Machine-learning estimates, not calculations

Compound	Symmetry	Case	Functional	Result
zinc-blende SiGe	-	N at a site normally held by Ge paired with a single Na atom replacing Si at nearest-neighbour distance, an ordered alloy	estimated HSE06	energy lowering upon pairing, N_Ge(+1) + Na_Si(-1) → N_Ge–Na_Si(0) 2.32 eV
alpha-Ge	-	substitutional B on the Ge sublattice next to Cu replacing a Ge atom	ML-estimated HSE06	complex binding energy for total charge -2 -0.29 eV
monoclinic ZrO2	P21/c	nearest-neighbour pair of one In atom in place of a host Zr atom and one H atom in an interstitial position	estimated HSE06	defect-pair binding energy for In_Zr(-1) + H_i(-1) → In_Zr–H_i(-2) -0.08 eV
tetragonal rutile SnO2	-	Ca on the Sn site paired with substitutional Cl on the O sublattice	ML-predicted HSE06	binding energy (positive if they attract) (Ca_Sn(-2) + Cl_O(+1) → Ca_Sn–Cl_O(-1)) 1.44 eV
HfSiO4	I41/amd	I on O's site next to Re on Hf's site	estimated HSE06	binding energy (positive if they attract) (I_O(-1) + Re_Hf(-2) → I_O–Re_Hf(-3)) 1.68 eV
HfZrO4	Pc	La on Hf's site next to Sb on Hf's site, an ordered alloy	ML-predicted HSE06	association energy for La_Hf(-1) + Sb_Hf(+1) → La_Hf–Sb_Hf(0) 0.28 eV
C	Fd-3m	nearest-neighbour configuration of Bi at a site normally held by C and Cl occupying one C site	estimated HSE06	binding energy (attraction positive) for Bi_C(+1) + Cl_C(0) → Bi_C–Cl_C(+1) 2.94 eV
tetragonal SrTiO3	I4/mcm	Si at a site normally held by Ti immediately neighbouring one Se atom in place of a host O atom	ML-predicted HSE06	binding energy, neutral complex from neutral partners 0.25 eV